These calculated values have been blurred a little, so none is exact

monoclinic HfO2, La_Hf-H_i complex by approximate HSE06 => thermodynamic 0/-2 level above the valence band 3.95 eV